# ML estimates (not calculations)

ML-HSE06 + spin-orbit coupling run on In0.0625Al0.9375Sb/In0.3125Al0.625Ga0.0625Sb on In0.25Al0.75Sb(001) (remark: this method failed a lab check) finished: hole barrier from the first layer into the second = -0.1 eV